ML estimates for materials that may not exist.

ML-r2SCAN meta-GGA predicts that BeZn$_2$P$_2$ (P$\bar{3}$m1, #164) has a vibrational free energy (600 K) of -118 meV/atom.
ML-r²SCAN+U gives FeCu$_2$Sn$_6$O$_{15}$ (Cmcm, #63) a vibrational free energy (600 K) of -45 meV/atom.
ML-r2SCAN meta-GGA predicts that ScGa$_2$ (P6/mmm, #191) has a vibrational free energy (600 K) of -158 meV/atom.
ML-r²SCAN+rVV10 predicts that CO (P4/nmm) has a vibrational free energy (600 K) of 26 meV/atom.
ML-r²SCAN+rVV10 predicts that Tl8Sn7PbSe24 (P2) has a vibrational free energy (600 K) of -238 meV/atom.
ML-r2SCAN meta-GGA predicts that Na$_3$LiTa$_4$Se$_{12}$ (P$\bar{1}$, #2) has a vibrational free energy (600 K) of -185 meV/atom.
ML-r2SCAN meta-GGA predicts that Zr$_5$GaSb$_3$ (P6$_3$/mcm, #193) has a vibrational free energy (600 K) of -161 meV/atom.
ML-r²SCAN+rVV10 gives YCrSb$_2$Te$_6$ (P$\bar{6}$2c, #190) a vibrational free energy (600 K) of -226 meV/atom.
ML-r2SCAN meta-GGA gives Zr2PdP2 (P63/mmc) a vibrational free energy (600 K) of -122 meV/atom.
ML-r²SCAN+rVV10 predicts that Mn$_6$SeTe$_5$ (C2/m, #12) has a vibrational free energy (600 K) of -216 meV/atom.
ML-r2SCAN meta-GGA gives BaMg$_3$Sn$_2$ (Pmc2$_1$, #26) a vibrational free energy (600 K) of -192 meV/atom.
ML-r2SCAN meta-GGA predicts that AgSnO(AsO4) (C2/c) has a vibrational free energy (600 K) of -63 meV/atom.
ML-r2SCAN meta-GGA gives Bi$_3$Y$_5$Se$_{12}$ (C2/m, #12) a vibrational free energy (600 K) of -207 meV/atom.
ML-r2SCAN meta-GGA predicts that LaAsO4 (P21/c) has a vibrational free energy (600 K) of -54 meV/atom.
ML-r2SCAN meta-GGA predicts that SrY$_2$TlAgTe$_3$Se$_2$ (Cmcm, #63) has a vibrational free energy (600 K) of -241 meV/atom.
ML-r2SCAN meta-GGA predicts that Sr2BrClF2 (P4mm) has a vibrational free energy (600 K) of -154 meV/atom.
ML-r2SCAN meta-GGA predicts that KGeTaO$_5$ (C2/m, #12) has a vibrational free energy (600 K) of -57 meV/atom.
ML-r2SCAN meta-GGA predicts that La2O3 (P-3m1) has a vibrational free energy (600 K) of -104 meV/atom.
ML-r2SCAN meta-GGA gives AlF$_3$ (P$\bar{3}$m1, #164) a vibrational free energy (600 K) of -25 meV/atom.
ML-r2SCAN meta-GGA gives VPdCuP2 (P-4m2) a vibrational free energy (600 K) of -118 meV/atom.
ML-r2SCAN meta-GGA gives BaRa3Zr4O12 (I4/m) a vibrational free energy (600 K) of -98 meV/atom.
ML-r2SCAN meta-GGA predicts that SrTi$_2$F$_{10}$ (C2/c, #15) has a vibrational free energy (600 K) of -84 meV/atom.
ML-r2SCAN meta-GGA predicts that La$_3$ONS$_2$ (C2/m, #12) has a vibrational free energy (600 K) of -125 meV/atom.
ML-r2SCAN meta-GGA predicts that La12TeAs4S7O4 (I212121) has a vibrational free energy (600 K) of -160 meV/atom.
ML-r2SCAN meta-GGA predicts that Mg$_2$GaTaP$_4$ (Pmn2$_1$, #31) has a vibrational free energy (600 K) of -103 meV/atom.
ML-r2SCAN meta-GGA gives Mg$_2$BeO$_3$ (Cc, #9) a vibrational free energy (600 K) of 11 meV/atom.
ML-r2SCAN meta-GGA predicts that La3Cu4As4O2 (I4/mmm) has a vibrational free energy (600 K) of -166 meV/atom.
ML-r2SCAN meta-GGA gives K$_4$TeO$_5$ (I4/m, #87) a vibrational free energy (600 K) of -99 meV/atom.
ML-r2SCAN meta-GGA gives MnPtPd (P6$_3$/mmc, #194) a vibrational free energy (600 K) of -178 meV/atom.
ML-r2SCAN meta-GGA predicts that Na$_2$HgCdF$_8$ (P$\bar{3}$m1, #164) has a vibrational free energy (600 K) of -132 meV/atom.
ML-r²SCAN+U predicts that VSiO(WO$_4$)$_2$ (P4/ncc, #130) has a vibrational free energy (600 K) of -19 meV/atom.
ML-r²SCAN+rVV10 predicts that Ge$_8$Se$_7$S (P$\bar{1}$, #2) has a vibrational free energy (600 K) of -189 meV/atom.